Learned estimates of DFT results (not first-principles results).

Calculations on Fe$_5$P$_3$ [P6$_3$/mcm] with ML-DFT-r2SCAN yield a N(E$_F$) of 0.487 per eV per atom.
Calculations on In$_{16}$Al$_5$Hf$_7$N$_{25}$ [I-4m2] with ML-DFT-r2SCAN yield a N(E$_F$) of 0.101 per eV per atom.
Calculations on FeTcDy [Imma] with ML-DFT-r2SCAN yield a N(E$_F$) of 0.78 per eV per atom.
With ML-DFT-r2SCAN, we obtain for Ru$_3$IrCo$_2$Fe$_4$ [P4/mmm] a N(E$_F$) of 0.672 per eV per atom.
With ML-DFT-r2SCAN, we obtain for Au$_4$Fe$_2$Rh [I4/mmm] a N(E$_F$) of 0.512 per eV per atom.
Calculations on Ti$_2$ThN$_3$ [Immm] with ML-DFT-r2SCAN yield a N(E$_F$) of 0.427 per eV per atom.
Calculations on Ta9Nb3Zn5Fe10 [Pmm2] with ML-DFT-r2SCAN yield a N(E$_F$) of 0.490 per eV per atom.
Calculations on Ru$_3$Sr$_4$O$_{10}$ [P-31m] with ML-DFT-r2SCAN yield a N(E$_F$) of 0.171 per eV per atom.
With ML-DFT-r2SCAN, we obtain for Pt$_3$Y$_8$Se$_4$O [R-3m] a N(E$_F$) of 0.630 per eV per atom.
Calculations on V5B2Sb [I4/mcm] with ML-DFT-r2SCAN yield a N(E$_F$) of 0.364 per eV per atom.
Calculations on CuNi$_{15}$Hf$_4$ [P4/mmm] with ML-DFT-r2SCAN yield a N(E$_F$) of 0.387 per eV per atom.
Calculations on GaPd$_2$La$_2$ [C2/m] with ML-DFT-r2SCAN yield a N(E$_F$) of 0.74 per eV per atom.
With ML-DFT-r2SCAN, we obtain for YZrNi [Pnma] a N(E$_F$) of 0.76 per eV per atom.
With ML-DFT-r2SCAN, we obtain for BaY$_4$Zn$_3$In$_2$P$_2$Rh$_{13}$ [R-3m] a N(E$_F$) of 0.499 per eV per atom.
Calculations on CuNbBa [R-3c] with ML-DFT-r2SCAN yield a N(E$_F$) of 0.77 per eV per atom.
With ML-DFT-r2SCAN, we obtain for LaYGa6 [Cmcm] a N(E$_F$) of 0.335 per eV per atom.